ordered YAuGe0.5Si0.5 (space group P3m1) / ML-r²SCAN / elastic constant (C12) 99 GPa
BaAlRuO6 (space group P312) / ML-r²SCAN / hydrostatic bulk modulus 86 GPa